Machine-learning estimates, not calculations

Hf5Ge3 (10-11)/protactinium nitride (111) was studied in estimated r2SCAN+rVV10, where its ideal work of separation equals 3.1 J/m². Cu3Al (021)/gold(I) bromide (001) was studied in estimated r2SCAN+rVV10 (remark: this method failed a lab check: work of separation), where its ideal work of separation equals 0.5 J/m².